Approximate values from a learned model for real and hypothetical materials (not calculations)

Calculations on Na<sub>4</sub>PuO<sub>4</sub>(OH)<sub>3</sub>·2H<sub>2</sub>O (P-1) with ML-r²SCAN yield a valence-band hole effective mass of 18 m0.